formula & space group & system & method & remark & result \\
\hline
hexagonal SmZn$_{3}$P$_{3}$ & P6$_{3}$/mmc & - & ML-DFT-r2SCAN & 4f levels left out & estimated band gap 0.34 eV \\
cubic argon(111)/tetragonal tin monoxide (001) junction & - & - & ML-r2SCAN+rVV10 with HSE06 band edges & - & valence offset (film less substrate) -6.59 eV \\
Si$_{0.73}$K$_{0.2}$P$_{0.07}$O$_{1.73}$ glass & - & - & ML-r2SCAN with HSE06's shift & a learned potential made the glass; this method failed a lab check & estimated Tauc gap 6.79 eV \\
(01$\bar{1}$2)-oriented trigonal Fe$_{5}$Ge surface & P$\bar{3}$m1 & - & ML-DFT-r2SCAN & - & work function 4.64 eV \\
amorphous Co33Fe46B21 & - & - & ML-DFT-r2SCAN & a learned potential made the glass; the modulus is about 15% above a fully relaxed glass's & Young's modulus 181 GPa \\
ZrRh3 on In2AsP(110) & - & - & ML-r2SCAN with HSE06 band edges & this method failed a lab check & electron barrier -0.01 eV \\
amorphous Se78Sn12Si10 oxide & - & - & ML-r2SCAN+rVV10 & a learned potential made the glass & formation energy -1.31 eV/atom \\
orthorhombic Cu$_{8}$Ge$_{2}$Si & Immm & - & ML-DFT-r2SCAN & - & resistivity at 300 K 9.8 μΩ cm \\
Al0.5Ga0.5As/In0.4375Ga0.5625As0.0625P0.9375 on GaAs(001) & - & - & ML-HSE06 with spin–orbit coupling & this method failed a lab check & hole barrier from the first layer into the second 0.14 eV \\
tetragonal BaPrAlTiO$_{6}$ & P4mm & - & ML-DFT-HSE06 & 4f levels left out & estimated band gap 3.83 eV \\
HgMgS2 & P-4m2 & - & ML-DFT-r2SCAN & - & electronic permittivity by r2SCAN 5.62 \\
hexagonal molybdenum disulfide (MoS$_{2}$) & P6$_{3}$/mmc & substitutional nitrogen impurity at the sulfur site, in the growth that favours it most & ML-r2SCAN+rVV10 with HSE06 band edges & further charges may be stable & formation energy with Fermi level in mid gap 1.12 eV \\
triclinic CuTaS$_{3}$ & P$\bar{1}$ & - & ML-DFT-r2SCAN & - & mean lattice thermal conductivity with one isotope of each element at 300 K by the Boltzmann equation in r2SCAN 5.6 W/(m K) \\
triclinic V$_{6}$Co$_{3}$CuSn$_{2}$O$_{21}$ & P1 & - & ML-DFT-HSE06 & - & estimated band gap 1.88 eV \\
rhombohedral Na$_{2}$SrAl$_{2}$GaAu$_{18}$ & R3m & - & ML-DFT-r2SCAN & - & bulk modulus 103 GPa \\
(101)-oriented tetragonal BePt$_{3}$S$_{4}$ surface & P4$_{2}$/mmc & - & ML-DFT-r2SCAN & - & ionization potential 5.76 eV \\
triclinic K$_{2}$Ga$_{2}$Re$_{3}$HgSe$_{9}$ & P$\bar{1}$ & - & ML-DFT-r2SCAN & - & static dielectric constant 11.2 \\
Ag3NSeO3 & R3c & Sr on Ag's site & ML-DFT-HSE06 & further charges may be stable & transition level above valence band (+1/0) 1.79 eV \\
orthorhombic YScOSe$_{2}$ & Pnma & - & ML-DFT-r2SCAN & - & estimated band gap 1.80 eV \\
tetragonal RhCr$_{2}$Pt$_{9}$ & P4/mmm & - & ML-DFT-r2SCAN & - & formation energy -0.23 eV/atom \\
silicon-carbon-nitrogen glass (63 at.% Si, 23 at.% C and 14 at.% N, density 2.215 g/cm³) & - & - & ML-DFT-r2SCAN & a learned potential made the glass & static dielectric constant 13.6 \\
tetragonal titanium dioxide (TiO$_{2}$) & I4$_{1}$/amd & substitutional chlorine impurity at the oxygen site & ML-DD-RSH-CAM & further charges may be stable & transition level above valence band (+1/0) 4.28 eV \\
orthorhombic NaCuVO$_{4}$ & Imma & - & ML-DFT-HSE06 & - & electronic permittivity 3.82 \\
orthorhombic PtCu$_{14}$Ag & Amm2 & - & ML-DFT-r2SCAN & - & estimated band gap 0.00 eV \\